These calculated values have been blurred a little, so none is exact

With approximate r²SCAN, we obtain for interstitial gold (Au$_\text{i}$) diffusion in zircon-type HfSiO$_{4}$ (I4$_{1}$/amd) (q=-1) a migration barrier height along [0 0 1] of 0.26 eV.
Calculations on interstitial gold (Au$_\text{i}$) diffusion in anatase TiO$_{2}$ (I4$_{1}$/amd) (q=+3) with approximate HSE yield a migration barrier for 3D diffusion of 1.69 eV.
With approximate r²SCAN, we obtain for Fe migration by the interstitial mechanism in ZrSiO4 (I41/amd) (zircon-type, charge +3, unpaired electrons: 5) a migration barrier height along [0 0 1] of 0.81 eV.
Calculations on interstitial helium (He$_\text{i}$) diffusion in θ-Al$_{2}$O$_{3}$ (C2/m) (q=0) with approximate HSE yield a migration barrier height along [0 1 0] of 0.9 eV.